Estimated by a model fitted to DFT

* trigonal Ti3O(0001) on top of cubic SrO(100): estimated r²SCAN+rVV10 (remark: this method failed a lab check: work of separation) separation work 1.3 J m⁻²
* orthorhombic SrSnO3(010) on top of cubic ZnSe(100): estimated r²SCAN+rVV10 separation work 1.2 J m⁻²
* tetragonal Rb2HgO2(110) on top of rhombohedral KPrS2(0001): estimated r²SCAN+rVV10 separation work 0.4 J m⁻²
* hexagonal Be(0001) on top of cubic LaB6(111): estimated r²SCAN+rVV10 separation work 2.3 J m⁻²
* cubic Ta(111) on top of cubic CdTe(111)B: estimated r²SCAN+rVV10 (remark: this method failed a lab check: work of separation) separation work 2.4 J m⁻²
* rhombohedral Sb(0001) on top of tetragonal Sr4P2O(101): estimated r²SCAN+rVV10 (remark: this method failed a lab check: work of separation) separation work 0.5 J m⁻²
* tetragonal TlAlF4(001) on top of tetragonal CaWO4(001): estimated r²SCAN+rVV10 separation work 0.3 J m⁻²
* I4/mmm ZrAl3(001) on P63/mcm Sc5Si3(10-10): estimated r²SCAN+rVV10 separation work 2.5 J m⁻²
* Pm-3m YZn(100) on Pm-3m YbIn(100): estimated r²SCAN+rVV10 separation work 2.5 J m⁻²
* R-3m NaHF2(01-12) on R-3m RbLuO2(10-14): estimated r²SCAN+rVV10 separation work 0.6 J m⁻²
* monoclinic Ir4Si5(001) on top of hexagonal Sc2O2S(0001): estimated r²SCAN+rVV10 (remark: this method failed a lab check: work of separation) separation work 2.1 J m⁻²
* Au(001)/spinel-structured MgAl2O4(001) stack: estimated r²SCAN+rVV10 (remark: this method failed a lab check: a work of adhesion's change between two substrates) ideal work of separation (W_sep) 0.7 J m⁻²
* cubic RhSi(110) on top of rhombohedral KNdTe2(10-14): estimated r²SCAN+rVV10 (remark: this method failed a lab check: work of separation) separation work 0.9 J m⁻²
* Pt(001)/anti-CdI2-structured Ta2C(01−11) stack: estimated r²SCAN+rVV10 (remark: this method has passed no lab check, and failed one on pairs that react) ideal work of separation (W_sep) 5.1 J m⁻²
* R-3 Mo3Te4(01-12) on P4/mbm YB4(100): estimated r²SCAN+rVV10 separation work 1 J m⁻²
* Au(111) on HfGeO4(112) (scheelite structure): estimated r²SCAN+rVV10 (remark: this method failed a lab check: a work of adhesion's change between two substrates) ideal work of separation (W_sep) 0.9 J m⁻²
* cubic Au(111) on top of cubic SrHg(110): estimated r²SCAN+rVV10 separation work 2.1 J m⁻²
* Pm-3m ThTe(111) on Pm-3m TaIr3(111): estimated r²SCAN+rVV10 separation work 3.8 J m⁻²
* monoclinic TaSe3(001) on top of cubic Cs2PtCl6(110): estimated r²SCAN+rVV10 (remark: this method failed a lab check: work of separation) separation work 0.2 J m⁻²
* cubic LaCd(110) on top of cubic Li(100): estimated r²SCAN+rVV10 separation work 1.2 J m⁻²
* Cr(110) on Ti5Si3(10−10) (Mn5Si3 structure): estimated r²SCAN+rVV10 (remark: this method has passed no lab check, and failed one on pairs that react) ideal work of separation (W_sep) 4.5 J m⁻²
* AgMg(110) on BeO(10−10) (wurtzite structure): estimated r²SCAN+rVV10 (remark: this method failed a lab check: a work of adhesion's change between two substrates) ideal work of separation (W_sep) 0.9 J m⁻²
* Fm-3m PtIn2(111) on P-3m1 CaMg2As2(10-11): estimated r²SCAN+rVV10 (remark: this method failed a lab check: work of separation) separation work 1.1 J m⁻²
* R-3 ZnPdF6(0001) on Fm-3m SrCl2(111): estimated r²SCAN+rVV10 separation work 0.4 J m⁻²
* Fd-3m YNi2(111) on P42/mnm MoO2(101): estimated r²SCAN+rVV10 separation work 3.2 J m⁻²
* cubic Mo(100) on top of orthorhombic Ti3B4(001): estimated r²SCAN+rVV10 separation work 6.5 J m⁻²
* hexagonal Zn(0001) on top of hexagonal ZrB2(0001): estimated r²SCAN+rVV10 separation work 3.2 J m⁻²
* cubic CoGa(110) on top of tetragonal Mg2NF(001): estimated r²SCAN+rVV10 (remark: this method failed a lab check: work of separation) separation work 1.2 J m⁻²
* tetragonal NbAs(103) on top of monoclinic ZrSe3(001): estimated r²SCAN+rVV10 (remark: this method failed a lab check: work of separation) separation work 0.6 J m⁻²
* Fm-3m Pt(110) on Fddd RuAl2(111): estimated r²SCAN+rVV10 (remark: this method failed a lab check: work of separation) separation work 5.1 J m⁻²
* Sr(111) on ZrN(001) (rock salt structure): estimated r²SCAN+rVV10 (remark: this method has passed no lab check, and failed one on pairs that react) ideal work of separation (W_sep) 1 J m⁻²
* hexagonal HfB2(10-11) on top of cubic MgCu2(111): estimated r²SCAN+rVV10 separation work 3.3 J m⁻²